# Surrogate-model predictions for materials that may not exist

Compound & Symmetry & Functional & Normal-incidence reflectivity from ε_∞ \\
\hline
Sc(HSrO2)3 & R-3c & ML-r²SCAN and r²SCAN+rVV10 & 0.084 \\
orthorhombic LuGe2F11 & No. 72 & ML-HSE06 & 0.0321 \\
monoclinic BiAs2O4 & No. 8 & ML-HSE06 & 0.132 \\
Zn4In2Ge4Mo2O21 & R3m & ML-HSE06 & 0.111 \\